Surrogate-model predictions

| compound | symmetry | system | method | remark | result |
|---|---|---|---|---|---|
| monoclinic hafnium(IV) oxide | P21/c | Nb(Hf)–Cd(Hf) pair | surrogate DFT-HSE06 | - | E_bind (positive means attraction) for (Cd(Hf)-Nb(Hf))^{-1} formed from Cd(Hf)^{-2} + Nb(Hf)^{+1} 0.69 eV |
| monoclinic ZrO2 | P21/c | In on Zr's site next to Ti on Zr's site | surrogate DFT-HSE06 | - | E_bind (positive means attraction) for (In(Zr)-Ti(Zr))^{-2} formed from In(Zr)^{-1} + Ti(Zr)^{-1} -0.13 eV |
| beta-gallium sesquioxide | C2/m | Nb(Ga)–F(O) pair | surrogate DFT-HSE06 | shallow levels aren't counted | charge-state transition level (+3/+2) under the CBM 1.82 eV |
| zinc-blende GaAs | F-43m | Al on Ga's site next to Te on As's site | estimated DFT-HSE06 | - | E_bind (positive means attraction) for (Al(Ga)-Te(As))^{+1} formed from Al(Ga)^{0} + Te(As)^{+1} -0.01 eV |
| ZB indium monophosphide | - | Re(In)–N(P) pair | ML-estimated DFT-HSE06 | - | E_bind (positive means attraction) for Fermi level at the valence band maximum -0.02 eV |
| bixbyite scandium sesquioxide | - | Ge diffusing interstitially, neutral | surrogate DFT-r2SCAN | - | migration barrier 1.07 eV |
| rutile tin(IV) oxide | - | vacancy-assisted diffusion of substitutional S on O sites, neutral | surrogate DFT-r2SCAN | - | migration barrier 3.08 eV |
| zinc-blende Si0.5Ge0.5 | - | Ni(i)–B(Ge) pair, ordered alloy structure | surrogate DFT-HSE06 | shallow levels aren't counted | charge-state transition level (+1/0) referenced to the VBM 0.02 eV |
| alpha-aluminum(III) oxide | R-3c | Ni(i)–Se(O) pair | surrogate DFT-HSE06 | - | E_bind (positive means attraction) for (Se(O)-Ni(i))^{+4} formed from Se(O)^{+2} + Ni(i)^{+2} -0.85 eV |
| wurtzite gallium mononitride | - | Sb(Ga)–Fe(Ga) pair | ML-predicted DFT-HSE06 | - | E_bind (positive means attraction) for Fermi level at the valence band maximum 0.02 eV |
| alpha-quartz silicon(IV) oxide | - | K(Si)–C(Si) pair | ML-predicted DFT-HSE06 | - | E_bind (positive means attraction) for (C(Si)-K(Si))^{-3} formed from C(Si)^{0} + K(Si)^{-3} 1.42 eV |
| elemental silicon-I | - | H(i)–Fe(i) pair | surrogate DFT-HSE06 | shallow levels aren't counted | charge-state transition level (+1/0) referenced to the VBM 0.05 eV |